Rough figures, taken from calculations and perturbed at random.

If approximate r²SCAN is used for Cu-vacancy-assisted migration of Cu-site Zn in fcc Cu (#225), the resulting diffusion activation energy is about 1.92 eV.
Next is interstitial vanadium diffusion in wurtzite ZnO (#186, 2+ charge state, unpaired electrons: 3) (remark: In r2SCAN a form with the displaced host atom further from the guest, or the host further rearranged, lies up to 0.2 eV below the lowest compact form; At the lowest form or the saddle a carrier is only weakly bound, and spreads over much of the supercell), where approximate HSE puts the migration energy barrier Em parallel to the (0 0 1) plane at about 0.75 eV.
Going by approximate r2SCAN+rVV10 with HSE06 band edges, the Ec(ZrO2) - Ec(Ba2ZrS4) for ZrO2(100) [Pca2_1]/Ba2ZrS4(001) [I4/mmm] should be about 2.3 eV.
Note that the approximate r²SCAN grain-boundary segregation free energy ΔG_seg for the Be impurity in Al at T = 700 K is -0.25 eV.
For Si on N's site next to interstitial H in beta-Si3N4 (P63/m), the approximate HSE binding energy for neutral defects (positive = bound) is 3.27 eV.
The predicted binding energy for neutral defects (positive = bound) for the Pt–Ga complex (Pt_Si–Ga_Si) in diamond cubic Si, using approximate HSE, is about 0.99 eV.
For the Ec(BaGeO3) - Ec(PbZrO3) of the junction between PbZrO3 and BaGeO3, (001) orientation, at the in-plane lattice constant of NdScO3 (remark: this method failed a lab check: barrier for electrons), approximate dielectric-dependent hybrid+SOC yields about -2.09 eV.
Based on approximate r2SCAN+rVV10, the rigid work of separation for monolayer GaTe on NbS2 is estimated at 0.40 J m-2.
The approximate HSE06+SOC functional places the energy of segregation from the bulk for the P-doped a-Ti0.50Si0.50/Si contact (sample 14, dopant on Si site 4 in plane 5, with 4 Si neighbors) at about 0.02 eV.
With approximate r2SCAN+rVV10 with HSE06 band edges, the Schottky barrier to the conduction band for a NiSi2(111) [Fm-3m]/LuN(100) [Fm-3m] Schottky contact (remark: this method failed a lab check: a barrier's change between two metals on one substrate) is about 0.09 eV.
